Crystal; Space group; Case; Method; Ionization potential [eV]
(101)-oriented CaFe2O4-type BaGd2O4 surface; -; from the bulk band edges; ML-DFT-r2SCAN; 4.6
(10-1)-oriented BaYNiO4 surface; P-1; from the bulk band edges; ML-r2SCAN+U; 3.9